Rough figures, taken from calculations and perturbed at random

Formula, Symmetry, System, Theory, Remark, Result
α-quartz silicon dioxide, "P3₂21, trigonal", N-for-O substitution complexed with a Ga-for-Si substitution, approximate HSE06, -, (0/-1) defect level above the top of the valence band 2.94 eV
beta-trisilicon tetranitride, -, Hf-for-Si substitution complexed with a C-for-Si substitution, approximate HSE06, some electrons of C_Si–Hf_Si(-4) may be the host's own; C_Si–Hf_Si(-4) may not be converged, (-3/-4) defect level above the top of the valence band 5.59 eV
monoclinic zirconium oxide, "P2₁/c, monoclinic", O self-interstitial complexed with a Nb-for-Zr substitution, approximate HSE06, Nb_Zr–O_i(-3) is lower with its parts further apart; the host may rearrange around Nb_Zr–O_i(-3), (-2/-3) defect level above the top of the valence band 5.3 eV
zircon-type hafnium orthosilicate, -, O vacancy complexed with an Y-for-Hf substitution, approximate HSE06, -, (+1/-1) defect level above the top of the valence band 3.83 eV